Machine-learning estimates, not calculations

crystal & space group & case & theory & remark & result \\
\hline
SiGe & - & interstitial Ni, q = +2, ordered zinc-blende & ML-estimated r2SCAN & - & kinetic barrier to long-range diffusion 0.65 eV \\
α-quartz GeO2 & - & 1NN complex of the Cu interstitial with Al occupying one Ge site & estimated HSE06 & shallow levels aren't counted & thermodynamic 0/-2 level above the valence band 5.34 eV \\
rhombohedral LaAlO3 & R-3c & Nb on La's site next to interstitial Cr & ML-predicted HSE06 & - & charge-conserving binding energy for Nb_La(+1) + Cr_i(+1) → Nb_La–Cr_i(+2) 0.83 eV \\
4H-SiC & - & +2 state of diffusing Mg interstitials & ML-r2SCAN & - & activation energy for migration 2.36 eV \\
zincite (ZnO) & - & complex of the N interstitial and one Mn atom in place of a host Zn atom at nearest-neighbour separation & ML-estimated HSE06 & - & complex binding energy, Mn_Zn(+1) + N_i(+1) → Mn_Zn–N_i(+2) 0.26 eV \\
HfO2 & - & I_O–V_O complex with charge +3, monoclinic & ML-predicted r2SCAN & - & activation energy for migration 2.66 eV \\
θ-Al2O3 & - & nearest-neighbor pair of Ge in place of one Al atom and Fe in place of one Al atom & surrogate HSE06 & shallow levels aren't counted & ε(+1/0) referenced to the valence band edge 3.32 eV \\
wurtzite BeO & - & nearest-neighbour pair of I substituting for O and the Ge_Be substitutional defect & ML-predicted HSE06 & shallow levels aren't counted & transition level for +3/+1 relative to the VBM 4 eV \\
β-Si3N4 & - & nearest-neighbour pair of Nb occupying one Si site and interstitial O & estimated HSE06 & - & binding energy (positive if they attract) (Fermi level at the conduction band's bottom) -0.1 eV \\
monoclinic ZrO2 & - & Si on O's site next to Sr on Zr's site & ML-HSE06 & shallow levels aren't counted & energy of the -1/-2 transition above the valence band top 3.42 eV \\
zinc-blende InP & - & Sc_In-V_In complex & ML-predicted HSE06 & - & complex binding energy, Sc_In(0) + v_In(-2) → Sc_In–v_In(-2) 0.07 eV \\
zinc-blende GaAs & - & tungsten substituting for gallium beside chlorine on the arsenic site & surrogate HSE06 & - & binding energy (attraction positive) for Cl_As(+2) + W_Ga(+1) → Cl_As–W_Ga(+3) -0.03 eV \\
zinc-blende GaSb & - & Hf(Ga) diffusing via V(Ga) in charge state -1 & ML-r2SCAN & - & diffusion barrier 1.86 eV \\
fluorite CaF2 & - & substitutional Y on the Ca site next to S substituting for F & ML-estimated HSE06 & shallow levels aren't counted & +1/0 level, VBM-referenced 3.81 eV \\
wurtzite AlN & - & interstitial B in the +1 charge state & estimated r2SCAN & - & migration barrier 1.25 eV \\
bixbyite Y2O3 & - & interstitial F, q = +1 & estimated r2SCAN & - & long-range migration barrier 2.08 eV \\